Properties predicted by machine learning for materials that may not exist.

When ordered Hg0.25Zn0.75Te (space group P-43m, No. 215) is calculated with ML-DFT (r2SCAN), the AU is 0.71. When Fd-3m N(100) on P63/mmc AuSn(10-10) is calculated with ML-r²SCAN+rVV10, the closest atomic contact across the interface is 2.55 Å.